Estimated by a model fitted to DFT

{"formula": "HfZrO4", "sg": "Pc", "case": "Si on Hf's site next to Te on O's site, an ordered alloy", "xc": "ML-estimated DFT-HSE06", "binding energy (positive = bound) for (Si_Hf-Te_O)^{+6} formed from Si_Hf^{0} + Te_O^{+6} [eV]": 2.98}
{"formula": "4H-SiC", "case": "complex of substitutional Zn on the C site and substitutional Ge on the Si site (ZnC–GeSi)", "xc": "estimated DFT-HSE06", "binding energy (positive = bound) for (Ge_Si-Zn_C)^{+1} formed from Ge_Si^{0} + Zn_C^{+1} [eV]": 0.19}